Surrogate-model predictions

[estimated HSE] o-hafnium dioxide (space group Pca2₁), (Sr_{Hf} + Be_{Hf}) complex: binding energy (positive if they attract) (Fermi level at the conduction band's bottom) = -0.05 eV